# Approximate values from a learned model (not calculations)

ML-DFT (r2SCAN) run on Lu2Pd2Si [P4/mbm] finished: N(E_F) including spin-orbit coupling = 0.43 per eV per atom
ML-r2SCAN+rVV10 run on SrYAgSe3 [Cmcm], (010) face, from the bulk band edges finished: electron affinity = 1.7 eV